* orthorhombic AsS3Sc (No. 62), Mg substituting for Sc: ML-DFT-HSE06 (remark: further charges may be stable) acceptor ionization energy (0/-) 0.27 eV
* Ba3Nb2VO9 (C2/m): ML-r²SCAN+U bulk modulus 153 GPa
* B4N4Se3 (P2): ML-DFT-r2SCAN (remark: without LO-TO splitting) highest optical phonon frequency at Γ 1550 cm⁻¹
* P-43m Cu3TaSe4(100) on Fm-3m Ag(110): ML-r²SCAN+rVV10 (remark: this method failed a lab check) ideal work of separation 1.11 J m-2
* HfOS (P213): ML-HSE06, on the structure from r²SCAN+rVV10 high-frequency dielectric constant (HSE06) 6.13
* tetragonal RbKEu2Sn2 intermetallic (No. 99): ML-r²SCAN+rVV10 estimated VBM–CBM gap 0.00 eV
* FePd3 (Pm-3m), (111) surface: ML-RPBE E_ads(O) from RPBE 0.75 eV
* Co3Ti/a-ZrO2 gate stack: ML-DFT-r2SCAN (remark: a learned potential made the glass) W_sep (unrelaxed) 2.97 J m-2